Calculated results with some random noise added

1. m-hafnia, Ta_Hf–Si_Hf complex: approximate HSE06 E_bind (Si_Hf^{-1} + Ta_Hf^{0} ⇌ (Si_Hf–Ta_Hf)^{-1}, positive = bound) -0.01 eV
2. 4H-silicon carbide (P63mc, No. 186), C_i: approximate HSE06 trap level Et − Ev (+2/+1) 1.15 eV